Estimated by a model fitted to DFT

Cmcm ZrSi(010)/Im-3m Na(100) interface by ML-r2SCAN+rVV10 -> separation work 1 J/m^2
I4/mcm Ni2B(110) on C2/c SrSiO3(10-1) by ML-r2SCAN+rVV10 (remark: this method failed a lab check: work of separation) -> separation work 1 J/m^2